Learned estimates of DFT results for materials that may not exist (not calculations)

Mg₃Sc₂O₅S [P4/mmm], O vacancy (V(O)) diffusion, ion charge: -2, path: the easiest / ML-r²SCAN on a learned potential's paths / E_m: 1.01 eV
zirconium carbide/AlGaN₂(0001̄) metal-semiconductor junction / ML-r²SCAN with HSE06 band edges (remark: this method failed a lab check) / n-type Schottky barrier height: 1.11 eV
CaAl6Sn5 [Cmmm] / ML-DFT (r2SCAN) / predicted E_gap: 0.00 eV
Sr₃SeS₂ [P3̄m1] / ML-r²SCAN+rVV10 (remark: without LO-TO splitting) / highest-frequency Γ mode without LO–TO splitting: 250 1/cm
face-centered cubic gold(111)/rhombohedral RbSmO₂(0001) interface / ML-r²SCAN+rVV10 with HSE06 band edges (remark: this method failed a lab check; 4f levels left out) / n-type Schottky barrier height: 4.22 eV
LiY₅Lu₅TlTe₁₆ [I4̄] / ML-DFT (r2SCAN) / CBM effective mass: 0.70 m₀
TiTaMn₂ [Fm3̄m] / ML-DFT (r2SCAN) / predicted E_gap: 0.00 eV
(101̄0) Ba₃Fe₂ReF₁₅ surface [P3₁] / ML-r²SCAN+U+rVV10 / ionisation energy: 4.80 eV